# Neural-network predictions for real and hypothetical materials

According to ML-HSE06, Rb2Ca4Cd2Sn2Te7O4 in P31m has a ΔEf of -1.45 eV per atom.